Surrogate-model predictions for possibly hypothetical materials (not simulated directly):

Q: What does ML-HSE06+SOC give for the CdSeTe (68.75% Te)/ZnMgTe (37.5% Zn) heterojunction, (001) orientation, at the in-plane lattice constant of CdTe (remark: this method failed a lab check)?
A: The electron barrier from the first layer into the second is 1.02 eV.

Q: What does ML-HSE06+SOC give for the AlGaAs (75% Al)/InAlAs (31.25% In) heterojunction, (110) orientation, at the in-plane lattice constant of GaAs (remark: this method failed a lab check)?
A: The electron barrier from the first layer into the second is -0.14 eV.